Approximate values from a learned model for real and hypothetical materials.

| crystal | space group | case | theory | remark | result |
|---|---|---|---|---|---|
| amorphous SiO₂/HfO₂ stack with an oxide layer whose cations are 75% barium and 25% titanium | - | - | ML-r2SCAN | a learned potential made the glass; this method failed a lab check; the HfO2 is largely crystalline | threshold shift -1.12 V |
| In₀.₈₁₂₅Al₀.₁₈₇₅Sb/AlAs₀.₆₂₅Sb₀.₃₇₅, coherently strained to (110)-oriented InP | - | - | ML-HSE06 + SOC | this method failed a lab check | hole barrier from the first layer into the second 1.2 eV |
| AuInSn | F4̄3m, cubic | V(Au)⁰ defect, Au-rich growth conditions | ML-PBEsol | - | formation energy 0.9 eV |
| KBiTeS | P2₁/c, monoclinic | V(S) defect | ML-r2SCAN+rVV10 with HSE06 band edges | further charges may be stable | transition level above valence band (0/-1) 1.4 eV |
| Ca₂Pd₇Al | P4/mmm, tetragonal | - | ML-r2SCAN | without LO-TO splitting | highest zone-center phonon frequency 296 cm-1 |
| Al0.375Ga0.625P/AlAs0.6875Sb0.3125 on In0.375Al0.625As(110) | - | - | ML-HSE06 + SOC | this method failed a lab check | hole barrier from the first layer into the second -0.3 eV |
| ZnBe2V2O8 | P-3 | - | ML-r2SCAN | - | electronic permittivity by r2SCAN 3.9 |
| Cr₃Bi₇Se₁₁ | Pnn2, orthorhombic | - | ML-r2SCAN | - | predicted band gap 0.0 eV |
| MgCdHfTe₄ | I4̄, tetragonal | - | ML-r2SCAN | - | electronic permittivity by r2SCAN 6.7 |
| NaInSnSe₈O₂ | R3, rhombohedral | (0001) face | ML-r2SCAN | - | ionization energy 5.6 eV |
| W₂PdCu₂Ga₄ | I4/mmm, tetragonal | - | ML-r2SCAN | - | predicted band gap 0.0 eV |
| IrPTe | P2₁3, cubic | - | ML-HSE06 | - | predicted band gap 1.7 eV |
| Sr3Bi2Te | Immm | - | ML-r2SCAN+rVV10 | - | plasma frequency 2.9 eV |
| non-crystalline Ga₃₅Ge₃₀Se₃₅ | - | - | ML-r2SCAN+D3 | a learned potential made the glass | formation energy -0.3 eV/atom |
| Al₀.₆₂₅Ga₀.₃₇₅As/GaAs₀.₈₁₂₅P₀.₁₈₇₅, coherently strained to (110)-oriented GaAs | - | - | ML-HSE06 + SOC | this method failed a lab check | hole barrier from the first layer into the second -0.3 eV |
| molybdenum dichloride dioxide | Cc, monoclinic | Cl(Mo) defect, under the most favorable growth conditions for the defect | ML-r2SCAN with HSE06 band edges | further charges may be stable | formation energy with Fermi level in mid gap 4.6 eV |
| ML GaTe in contact with Mg(101̄0) | - | - | ML-r2SCAN+rVV10 | - | unrelaxed work of separation 0.3 J/m² |
| La₂Sn₈Pb₃F₃₂ | C2/c, monoclinic | - | ML-r2SCAN | - | electronic permittivity 3.0 |
| FrKSeS₄ | Pnma, orthorhombic | - | ML-r2SCAN+rVV10 | - | mean linear thermal expansion at 300 K 33 ppm/K |
| H₁₅C₁₄Se₂N₂O₂ | I4/mmm, tetragonal | - | ML-r2SCAN+rVV10 | - | mean electron effective mass 4 m_e |
| calcium amide | P2₁/c, monoclinic | Ca vacancy (V(Ca)) diffusion, ion charge: 2, path: the easiest | ML-r2SCAN on a learned potential's paths | - | migration barrier 1.1 eV |
| MnGeF₆ | P312, trigonal | - | ML-r2SCAN+U | - | predicted band gap 4.2 eV |
| P4/mmm NbRu(101) on Cmc21 BaZnF4(010) | - | - | ML-r2SCAN+rVV10 | this method failed a lab check | work of separation 0.9 J/m² |
| Cu₅Sn₃Pt₂O₁₀ | P1̄, triclinic | V(O)⁰ defect, O-rich growth conditions | ML-r2SCAN | - | formation energy 3.0 eV |